Surrogate-model predictions for known or invented materials

YbNO$_4$ in Pnnm by ML-r2SCAN meta-GGA => effective mass of electrons 33 m0
TiRu/Ga$_2$AsP(001) stack by ML-r2SCAN meta-GGA => interfacial energy 1.08 J/m2
CoSc$_3$O$_6$ in Cmc2$_1$ by ML-HSE06 hybrid DFT => electronic dielectric constant 4.59
Fe$_2$ScLaNa$_4$O$_8$ (0001) surface in P3 by ML-r²SCAN+U => ionization potential (IP) 3.33 eV
ScNdRb$_2$S$_8$ in P1 by ML-r²SCAN+rVV10 (remark: 4f levels left out) => predicted E$_g$ 1.79 eV
SnZnY$_2$ in Fm$\bar{3}$m by ML-r2SCAN meta-GGA => modulus of elasticity in shear 30.0 GPa
PuGaF$_6$ in R$\bar{3}$m by ML-r2SCAN meta-GGA => effective mass of electrons 12.0 m0
amorphous La57As43 oxynitride with 8% N by ML-r2SCAN meta-GGA (remark: a learned potential made the glass) => formation energy per atom -2.84 eV atom⁻¹